These calculated values have been blurred a little, so none is exact.

We report the approximate HSE06 migration energy along [0 1 0] for migration of the N(O)–Va(O) pair in zircon-type hafnium(IV) silicate (1- charge state) (remark: At the highest saddle the closed shell isn't the lowest electronic state) as 4.3 eV.
Using approximate r2SCAN, we find that the 3D migration barrier for P(i) migration in diamond-cubic germanium (1+ charge state) is about 0.71 eV.
As for C migration by the interstitial mechanism in LaAlO3 (R-3c, rhombohedral, charge -2), the 3D migration barrier with approximate r2SCAN comes out at about 2.1 eV.
In this work, the migration energy along [0 1 0] for Br migration by the interstitial mechanism in InGaZnO4 (P2/m, ordered crystalline, charge -1) (remark: r2SCAN's barrier changed by -0.40 eV from the smaller supercell to the larger, so it may not be converged in the cell's size; In r2SCAN another form that isn't compact lies up to 0.2 eV below the one that the barrier counts from) at the approximate HSE06 level is about 1.4 eV.
In this work, the 3D migration barrier for Fe migration by the interstitial mechanism in AlAs (F-43m, zinc-blende, charge +1, unpaired electrons: 3) at the approximate HSE06 level is about 0.53 eV.
Estimated migration energy along [0 0 1] for Ag(i) migration in α-quartz germanium(IV) oxide (1+ charge state) (approximate r2SCAN): 0.48 eV.
The 3D migration barrier that approximate HSE06 assigns to migration of the Y(Ga)–Va(Ga) pair in zinc-blende gallium monoarsenide (3- charge state) is 2.68 eV.
With approximate r2SCAN, the migration energy along [0 0 1] for S(i) migration in rutile tin(IV) oxide (2+ charge state) is about 1.2 eV.
Using approximate r2SCAN, we find that the 3D migration barrier for As migration by the interstitial mechanism in Ge (Fd-3m, diamond-cubic, charge +1) is about 0.5 eV.
